Compound & Space group & Method & Effective LO phonon energy ħω_LO [meV] \\
\hline
HfTi3O8 & P-1 & ML-r2SCAN & 83.7 \\
Na$_{2}$BiPaO$_{6}$ & #146 & ML-r2SCAN+rVV10 and r2SCAN & 60.8 \\
Rb$_{2}$W$_{2}$O$_{7}$ & #2 & ML-r2SCAN & 41.6 \\
La$_{2}$Al$_{6}$MoO$_{15}$ & #148 & ML-r2SCAN & 66.3 \\
RaZnBe2(BO3)2F2 & P-3 & ML-r2SCAN & 55.2 \\
KLa$_{4}$BiC$_{2}$O$_{12}$ & #194 & ML-r2SCAN & 47.7 \\
GdYH$_{2}$O$_{2}$ & #11 & ML-r2SCAN & 85.8 \\
Y$_{3}$TeAuO$_{4}$ & #19 & ML-r2SCAN & 42.4 \\
ordered Sc$_{0.125}$In$_{0.875}$N & #8 & ML-r2SCAN & 75.5 \\
Ca$_{2}$MgWN$_{4}$ & #31 & ML-r2SCAN & 69.3 \\
LiAlCl4 & Pbcn & ML-r2SCAN & 38.0 \\
SrBa$_{2}$BiP & #156 & ML-r2SCAN+rVV10 and r2SCAN & 18.9 \\
Bi3AlS6 & R3m & ML-r2SCAN+rVV10 and r2SCAN & 28.3 \\
scheelite-type LiBiF$_{4}$ & - & ML-r2SCAN & 49.2 \\
BTe & R-3m & ML-r2SCAN+rVV10 and r2SCAN & 55.1 \\
HgCd$_{2}$S$_{3}$ & #9 & ML-r2SCAN+rVV10 and r2SCAN & 29.1 \\